Estimated by a model fitted to DFT

Within ML-HSE06, the F–F complex (F_C–F_C) in 4H-silicon carbide (No. 186) (remark: shallow levels aren't counted) is found to have an ε(0/−1) − E_v of 3.11 eV.
Within surrogate HSE06, the Sn–Mn complex (Sn_Al–Mn_Al) in alpha-alumina (No. 167) (remark: shallow levels aren't counted) is found to have an ε(+2/+1) − E_v of 1.76 eV.